Q: What does ML-DFT-r2SCAN give for Mn4BSb6As (space group I4/mmm)?
A: The theoretical density is 6.68 g cm⁻³.

Q: What does ML-DFT-r2SCAN give for BiCu3Fe2Te6O24 (space group P-1, No. 2) (at T = 300 K)?
A: The lattice thermal conductivity along [001] is 3.06 W m-1 K-1.